Estimated by a model fitted to DFT

We ran estimated r2SCAN on Mo hopping between interstitial positions in hexagonal silicon carbide (SiC) (space group P6_3mc) (4H, doubly positive) and found that its migration barrier is 2.98 eV.
When C on O's site next to La on Ge's site in α-quartz GeO2 (space group P3121) is calculated with estimated HSE06 (remark: shallow levels aren't counted), the (1−/2−) defect level below the bottom of the conduction band is 0.43 eV.
When the Zr–Al complex (Zr_i–Al_Zr) in monoclinic zirconium dioxide is calculated with ML-estimated HSE06 (remark: shallow levels aren't counted), the (2+/1+) defect level above the top of the valence band is 3.58 eV.
We ran ML-predicted HSE06 on the Na–S complex (Na_i–S_C) in cubic carbon (C) (space group Fd-3m) and found that its E_bind (energy released on pairing) for EF at the VBM is -2.32 eV.
We ran ML-predicted HSE06 on the Fe–Ba complex (Fe_i–Ba_Hf) in monoclinic hafnia (space group P2_1/c) (remark: shallow levels aren't counted) and found that its (4+/2+) defect level above the top of the valence band is 0.42 eV.
We ran ML-estimated HSE06 on F on O's site next to Sn on Y's site in cubic Y2O3 (space group Ia-3) (remark: shallow levels aren't counted) and found that its (2−/3−) defect level above the top of the valence band is 5.48 eV.
We ran ML-estimated HSE06 on the Sn–In complex (Sn_Al–In_Al) in aluminum arsenide (AlAs) and found that its E_bind (energy released on pairing) for neutral defects is -0.01 eV.
When migration of the Te_Ta–V_Ta pair in cubic tantalum (Ta) (space group Im-3m) (bcc) is calculated with estimated r2SCAN, the migration barrier is 1.09 eV.